In place of calculations or measurements, all entries below give a machine-learned model's estimate of what the named method would yield. Some random noise has been added.

According to ML-predicted DFT-r2SCAN, the segregation energy for Na at an interstitial site at the plane of contact between CoSi and Ge(001) (remark: an idealized interface) equals -1.43 eV.
This section concerns Zn on a host lattice site at the interface of SiGe(110) with an overlayer of Ba (bcc) (remark: an idealized interface), whose segregation energy in ML-predicted DFT-r2SCAN is -1.4 eV.
Next is the N_Ge substitutional defect at the interface of Ge(111) with an overlayer of Ag (remark: an idealized interface), where ML-predicted DFT-r2SCAN puts the segregation energy (dopant energy at the best interface site minus that inside the semiconductor) at -0.8 eV.
Evaluating the interfacial segregation energy for one Zr atom in an interstitial position at the interface of Eu on Si(001) (remark: an idealized interface) with ML-predicted DFT-r2SCAN gives -3.5 eV.
Within ML-predicted DFT-r2SCAN, the dopant segregation energy for one Sb atom in place of a host Ge atom sitting between the TiNi₂Ga (relaxed from COD 1522461) film and the Ge(110) surface (remark: an idealized interface) comes to -0.9 eV.
The ML-predicted DFT-r2SCAN number for the best-site segregation energy (interface minus semiconductor interior) of the Y₂Au/Ge(001) interface with the Nb interstitial (remark: an idealized interface) is -2.01 eV.
We consider S on the Ge sublattice at the interface that Ge(001) forms with TaC (remark: an idealized interface), for which the ML-predicted DFT-r2SCAN bulk-to-interface transfer energy (dopant energy at the best interface site minus that in the semiconductor) is -2.7 eV.
Within the ML-predicted DFT-r2SCAN approximation, the dopant segregation energy (best interface site relative to the semiconductor interior, negative if the interface is preferred) for an interstitial Cu atom at the interface that Ge(001) forms with Os (hcp) (remark: an idealized interface) takes the value about -1.8 eV.
Within ML-predicted DFT-r2SCAN, the segregation energy per dopant atom for a substitutional As atom at the interface of Y₀.₈Al₀.₂O₁.₅ on Si(001) (remark: an idealized interface; a learned potential made the glass) comes to -0.6 eV.
As for an interstitial Mo atom at the SiGe(001) face beneath a layer of Re (hcp) (remark: an idealized interface), the segregation energy (negative when the best interface site is more stable than a site inside the semiconductor) with ML-predicted DFT-r2SCAN comes out at -3.0 eV.
Note on the Na_i defect at the interface between Ta₂Si and Si(001) (remark: an idealized interface): segregation energy with ML-predicted DFT-r2SCAN is about -0.6 eV.
For one Zr atom in an interstitial position at the interface between Mo and Si(001) (remark: an idealized interface), the ML-predicted DFT-r2SCAN minimum segregation energy (interface minus semiconductor interior, at the most favourable site) is -2.4 eV.
Result for an extra F atom between lattice sites at the interface between Cu and Si(110) (remark: an idealized interface), ML-predicted DFT-r2SCAN level, segregation energy: -0.8 eV.
For the best-site segregation energy of Se at a site normally held by Si at the Sn/Si(110) interface (remark: an idealized interface), ML-predicted DFT-r2SCAN yields -2.0 eV.
For the RhTe₂/Ge(110) heterointerface hosting Na at an interstitial site (remark: an idealized interface), the interfacial segregation energy at the ML-predicted DFT-r2SCAN level of theory is -1.2 eV.
For interstitial Nb at the SiGe(110) face beneath a layer of V₅Si₃ (relaxed from COD 1539602) (remark: an idealized interface), the interfacial segregation energy at the ML-predicted DFT-r2SCAN level of theory is about -2.7 eV.
The ML-predicted DFT-r2SCAN value of the segregation energy per atom (most stable interface position minus a position inside the semiconductor) for Ge occupying one Si site located at the Si(111)/LaSe boundary (remark: an idealized interface) is -0.4 eV.
